ML-DFT (r2SCAN) gives orthorhombic HfNiAl2 in No. 63 an average interband contribution to Im(ε) in the 800–2500 nm range of 27.6.

ML-DFT (r2SCAN) predicts that tetragonal Sc2RuGaC in No. 123 has an average interband contribution to Im(ε) in the 800–2500 nm range of 19.3.